Estimated by a model fitted to DFT

{"formula": "LiCl(100) covered by HoHg(110)", "xc": "estimated r²SCAN+rVV10", "remark": "this method failed a lab check: work of separation", "work of separation [J/m²]": 0.56}
{"formula": "KO(010) covered by NiF2(100)", "xc": "estimated r²SCAN+rVV10", "work of separation [J/m²]": 0.48}
{"formula": "tetragonal BaTiO3(100) covered by Ba2ZnN2(001)", "xc": "estimated r²SCAN+rVV10", "work of separation [J/m²]": 3.11}
{"formula": "BaSnO3(100) covered by ScS(100)", "xc": "estimated r²SCAN+rVV10", "remark": "this method failed a lab check: work of separation", "work of separation [J/m²]": 2.47}